| Formula | Theory | Remark | Predicted Tauc gap [eV] |
|---|---|---|---|
| amorphous silicon boron aluminum yttrium oxynitride (B/(Si+B+Al+Y) = 0.13, Al/(Si+B+Al+Y) = 0.11, Y/(Si+B+Al+Y) = 0.1, N/(N+O) = 0.25) | ML-r2SCAN with HSE06's shift | a learned potential made the glass; this method failed a lab check | 5.36 |